Machine-learning estimates, not calculations

* I41/amd Sn(101) on P4/mmm FePt(001): surrogate r2SCAN+rVV10 ideal work of separation 3.31 J/m2
* KMgF3(110) covered by Re(0001): surrogate r2SCAN+rVV10 (remark: this method failed a lab check: a work of adhesion's change between two substrates) ideal work of separation 0.58 J/m2
* HfN(100) grown on V3Si(100): surrogate r2SCAN+rVV10 ideal work of separation 3.67 J/m2
* Fm-3m ScSb(100) on P63/mmc Al5C3N(0001): surrogate r2SCAN+rVV10 (remark: this method failed a lab check: work of separation) ideal work of separation 0.7 J/m2